Task: estimate the ML-r2SCAN+rVV10 result for amorphous As17Sb12Se40Te31 (remark: a learned potential made the glass).
Answer: density 5.1 g/cm³

Q: What does ML-r²SCAN give for the (116) face of TiV2Ru2 in I4/mmm?
A: The surface energy is 2.9 J/m².

Q: What does ML-r2SCAN+rVV10 give for BaRa3Se4 in Cmmm?
A: The hole mass is 0.9 m_e.

Task: estimate the ML-HSE06 result for Y16GeC7S8 in P-1.
Answer: estimated band gap 0.0 eV

Task: estimate the ML-r2SCAN with HSE06 band edges result for a lead monovacancy in PbZn2O4 in Imma (remark: further charges may be stable).
Answer: transition level above valence band (0/-1) 1.2 eV

Task: estimate the ML-r2SCAN+rVV10 result for KSnAs (10-10) on top of IrO2 (110), lattice match 3 (remark: this method failed a lab check).
Answer: work of separation 1.7 J/m²

Task: estimate the ML-r²SCAN result for the (30-2) face of MgSc4Se7 in P21.
Answer: surface energy 0.5 J/m²

Q: What does ML-r2SCAN+rVV10 give for HfMg8Ge3S16 in P-1 (T = 300 K)?
A: The isotopically pure lattice thermal conductivity is 2.2 W/(m K).